At the ML-r2SCAN with HSE06 band edges level, LaPt5 on ZnO(0001) (remark: this method failed a lab check) shows an n-type barrier height of -0.4 eV.